Surrogate-model predictions

crystal; symmetry; system; functional; remark; result
HfO2; Pca21; Li at a Hf site paired with a Ti atom occupying a Hf site; ML-HSE06; shallow levels aren't counted; energy of the -3/-4 transition above the valence band top 4.42 eV
α-quartz GeO2; P3121; Mg on Ge's site next to Na on Ge's site; ML-HSE06; shallow levels aren't counted; transition level above valence band (-2/-3) 3.83 eV
alpha-quartz SiO2; -; Br at a site normally held by O adjacent to H at an interstitial site; surrogate HSE06; shallow levels aren't counted; ε(+2/0) − E_V 3.31 eV
sinoite (Si2N2O); -; nearest-neighbour pair of B at a site normally held by Si and the Na interstitial; estimated HSE06; shallow levels aren't counted; transition level above valence band (0/-2) 6.03 eV